Zr3NiIr2S3 [P-62m] by ML-r²SCAN → interband contribution to ε_2 at 2 eV 16
BaLa2Zn9Pd7 [C2/m] by ML-r²SCAN → interband contribution to ε_2 at 2 eV 13
Yb3Pd8Pt [Pmn21] by ML-r²SCAN → interband contribution to ε_2 at 2 eV 18
PdGa2 [P1] by ML-r²SCAN → interband contribution to ε_2 at 2 eV 26